Surrogate-model predictions

Crystal & Space group & System & Method & Remark & Result \\
\hline
alpha-Ge & - & nitrogen at a germanium site beside a Mo_Ge substitution & surrogate HSE06 & - & neutral-state association energy 1.5 eV \\
diamond & - & N on C's site next to Si on C's site & surrogate HSE06 & shallow levels aren't counted & +1/0 thermodynamic level below the CBM 1.72 eV \\
wurtzite ZnO & - & Ag on Zn's site next to Zr on Zn's site & ML-estimated HSE06 & - & binding energy (positive if they attract) (between neutral defects) 2.45 eV \\
3C-SiC & - & interstitial F atom immediately neighbouring the Ag-on-Si substitution & surrogate HSE06 & - & energy released by the reaction Ag_Si(-1) + F_i(+1) → Ag_Si–F_i(0) 1.5 eV \\
monoclinic ZrO2 & P21/c & nearest-neighbour configuration of an extra Ni atom between lattice sites and W occupying one Zr site & surrogate HSE06 & - & fixed-charge binding energy (q = +1) 0.49 eV \\
HfO2 & Pca21 & 1NN complex of the W-on-Hf substitution with substitutional Fe on the Hf site & ML-HSE06 & shallow levels aren't counted & transition level above valence band (-3/-5) 5.39 eV \\
WC-type TaN & - & vacancy-mediated B_N (V_N partner) & surrogate r2SCAN & - & migration energy 4.56 eV \\
monoclinic Ga2O3 & - & defect pair of a native gallium interstitial and a vanadium interstitial & estimated HSE06 & - & binding energy (EF = Ev + Eg/2, positive = bound) -1.35 eV \\
rutile TiO2 & - & first-neighbour pair formed by the B-on-Ti substitution and a single C atom replacing O & ML-estimated HSE06 & shallow levels aren't counted & +1/-3 thermodynamic level (from VBM) 2.92 eV \\
Si-I & - & W substituting for Si immediately neighbouring one Bi atom in place of a host Si atom & ML-predicted HSE06 & shallow levels aren't counted & transition level above valence band (+3/+2) 0.08 eV \\
tetragonal rutile SnO2 & - & first-neighbour pair formed by a single Sn vacancy and substitutional Ge on the Sn site & ML-predicted HSE06 & - & binding energy evaluated at mid-gap 0.58 eV \\
zircon-type ZrSiO4 & - & As on O's site next to W on Zr's site & ML-HSE06 & - & binding energy (positive if they attract) (As_O(0) + W_Zr(+2) → As_O–W_Zr(+2)) 0.99 eV \\
garnet Y3Al5O12 & - & -1 state of I_O–V_O pair & ML-estimated r2SCAN & - & migration barrier 4.12 eV \\
alpha-quartz GeO2 & P3121 & complex of an interstitial Na atom and a single W atom replacing Ge at nearest-neighbour separation & ML-estimated HSE06 & - & defect-pair binding energy for W_Ge(0) + Na_i(-1) → W_Ge–Na_i(-1) 0.86 eV \\
HfZrO4 & Pc & substitutional Mn on the Hf site directly beside interstitial H, an ordered alloy & estimated HSE06 & - & complex binding energy, Mn_Hf(-1) + H_i(+1) → Mn_Hf–H_i(0) 0.56 eV \\
beta-Si3N4 & P63/m & complex of Cd substituting for Si and a Hf_Si substitution & surrogate HSE06 & shallow levels aren't counted & E(-1/-2) − E_VBM 1.72 eV \\
MgO & Fm-3m & Ni_Mg substitutional defect next to N substituting for O & estimated HSE06 & - & binding energy (positive if they attract) (between neutral defects) 0.77 eV \\
bixbyite In2O3 & - & complex of Ba at an In site and Be replacing an In atom & ML-estimated HSE06 & shallow levels aren't counted & transition level above valence band (+1/0) 0.77 eV \\
wurtzite AlN & - & 1NN complex of Ge substituting for Al with Be at an interstitial site & surrogate HSE06 & - & energy lowering upon pairing, Ge_Al(+1) + Be_i(+2) → Ge_Al–Be_i(+3) -1.24 eV \\
InGaZnO4 & P2/m & vacancy on the Ga site beside a Ga atom occupying a Zn site, an ordered alloy & estimated HSE06 & - & binding energy in the neutral charge state 1.75 eV \\
rhombohedral LaAlO3 & - & substitutional Fe on the La sublattice paired with Ta in place of one La atom & ML-estimated HSE06 & - & energy released by the reaction Fe_La(0) + Ta_La(+2) → Fe_La–Ta_La(+2) 0.3 eV \\
h-BN & P63/mmc & first-neighbour pair formed by a single O atom replacing N and Ag substituting for B & estimated HSE06 & - & stabilization energy of the pair in Ag_B(0) + O_N(+1) → Ag_B–O_N(+1) 2.24 eV \\
GaN & P63mc & -1 state of B atom at an interstitial site, wurtzite & ML-r2SCAN & - & activation energy for migration 1.82 eV \\
alpha-Al2O3 & - & Se_O-Zr_Al pair & ML-HSE06 & shallow levels aren't counted & transition level above valence band (-1/-2) 7.98 eV \\
ZnTe & - & W interstitial with charge 0, zinc-blende & ML-predicted r2SCAN & - & rate-limiting migration barrier 1.1 eV \\
zinc-blende GaP & - & C_P-O_i pair & ML-predicted HSE06 & - & binding energy (positive if they attract) (Fermi level at mid-gap) 0.46 eV \\
bixbyite Sc2O3 & - & Cd_Sc-P_Sc complex & ML-estimated HSE06 & - & stabilization energy of the pair in Cd_Sc(-1) + P_Sc(-4) → Cd_Sc–P_Sc(-5) -0.57 eV \\
TiC & Fm-3m & Cr substituting C and migrating via a C vacancy, rock-salt & ML-predicted r2SCAN & - & kinetic barrier to long-range diffusion 4.77 eV \\
zinc-blende SiGe & - & Be_Si-Co_i pair, an ordered alloy & estimated HSE06 & - & charge-neutral pair binding energy 1.98 eV \\
YF3 & - & diffusing Au interstitials in charge state +1, orthorhombic & ML-estimated r2SCAN & - & migration barrier 1.27 eV \\
zinc-blende GaAs & F-43m & As_Ga-Na_i pair & ML-predicted HSE06 & - & binding energy associated with As_Ga(+2) + Na_i(+1) → As_Ga–Na_i(+3) -0.7 eV \\
fluorite CeO2 & - & silicon substituting for cerium next to an Y_Ce substitution & estimated HSE06 & - & binding energy (positive if they attract) (Si_Ce(+1) + Y_Ce(+1) → Si_Ce–Y_Ce(+2)) 0.62 eV \\